Neural-network predictions (not calculations):

Within ML-r2SCAN, amorphous Co60Nb18W22 (remark: a learned potential made the glass) is found to have a density of 11.77 g/cm3.
a-In18.8Ga10.8W6.5O63.9 was studied in ML-r²SCAN+rVV10 (remark: a learned potential made the glass), where its density equals 6.47 g/cm3.
amorphous Sr19As10Se71 was studied in ML-r²SCAN+rVV10 (remark: a learned potential made the glass), where its density equals 4.54 g/cm3.
Within ML-r²SCAN+rVV10, a-Hf37.7Al2.8O19N40.4 (remark: a learned potential made the glass) is found to have a density of 9.91 g/cm3.
a-AgGaGeSe (atomic ratio Ag:Ga:Ge:Se = 27:22:18:33) was studied in ML-r²SCAN+rVV10 (remark: a learned potential made the glass), where its density equals 6.19 g/cm3.
Within ML-r²SCAN+rVV10, a-AsPSe (atomic ratio As:P:Se = 6:20:74) (remark: a learned potential made the glass) is found to have a density of 3.95 g/cm3.
Within ML-r²SCAN+rVV10, amorphous Zr67Ti33 oxide (remark: a learned potential made the glass) is found to have a density of 5.05 g/cm3.
a-Hf16.4Te12.8Ta3.6O67.3 was studied in ML-r²SCAN+rVV10 (remark: a learned potential made the glass), where its density equals 7.31 g/cm3.